ML-HSE06 + SOC predicts that a ZnMgS (50% Zn)/Zn$_{0.875}$Cd$_{0.125}$S$_{0.625}$Te$_{0.375}$ heterostructure, pseudomorphic on AlAs$_{0.75}$Sb$_{0.25}$(001) (remark: this method failed a lab check) has a hole barrier from the first layer into the second of -1.32 eV.

ML-HSE06 + SOC predicts that In0.0625Ga0.9375As0.125Sb0.875/Al0.75Ga0.25As0.5Sb0.5 on InP(001) (remark: this method failed a lab check) has a hole barrier from the first layer into the second of 0.76 eV.

ML-HSE06 + SOC predicts that Si0.90625Ge0.09375/Si0.25Ge0.75 on Si(110) (remark: this method failed a lab check) has a hole barrier from the first layer into the second of -0.70 eV.

ML-HSE06 + SOC gives a GaAsP (87.5% P)/Hg$_{0.1875}$Mg$_{0.8125}$S$_{0.75}$Se$_{0.25}$ heterostructure, pseudomorphic on In$_{0.125}$Ga$_{0.875}$P(110) (remark: this method failed a lab check) a hole barrier from the first layer into the second of 1.16 eV.

ML-HSE06 + SOC predicts that GaAs0.1875Sb0.8125/GaSb on In0.25Al0.75Sb(001) (remark: this method failed a lab check) has a hole barrier from the first layer into the second of 0.01 eV.

ML-HSE06 + SOC predicts that Al0.8125Ga0.1875Sb/ZnTe on In0.375Ga0.625Sb(001) (remark: this method failed a lab check) has a hole barrier from the first layer into the second of 0.35 eV.

ML-HSE06 + SOC predicts that an In$_{0.625}$Al$_{0.25}$Ga$_{0.125}$As/Al$_{0.125}$Ga$_{0.875}$As$_{0.625}$Sb$_{0.375}$ heterostructure, pseudomorphic on In$_{0.9375}$Ga$_{0.0625}$P(110) (remark: this method failed a lab check) has a hole barrier from the first layer into the second of -0.36 eV.

ML-HSE06 + SOC predicts that a ZnSe/Al$_{0.5}$Ga$_{0.5}$As$_{0.6875}$P$_{0.3125}$ heterostructure, pseudomorphic on Ge(110) (remark: this method failed a lab check) has a hole barrier from the first layer into the second of -0.65 eV.

ML-HSE06 + SOC predicts that an AlGaAs (81.25% Al)/AlAs heterostructure, pseudomorphic on GaAs(110) (remark: this method failed a lab check) has a hole barrier from the first layer into the second of 0.11 eV.

ML-HSE06 + SOC predicts that GaAs0.5625Sb0.4375/AlAs0.5625P0.4375 on AlAs0.25Sb0.75(001) (remark: this method failed a lab check) has a hole barrier from the first layer into the second of 0.77 eV.

ML-HSE06 + SOC gives a ZnMgSe (81.25% Zn)/ZnSSe (37.5% Se) heterostructure, pseudomorphic on GaAs(001) (remark: this method failed a lab check) a hole barrier from the first layer into the second of 0.08 eV.

ML-HSE06 + SOC gives In0.625Al0.375As0.3125Sb0.6875/AlSb on GaSb(001) (remark: this method failed a lab check) a hole barrier from the first layer into the second of 0.22 eV.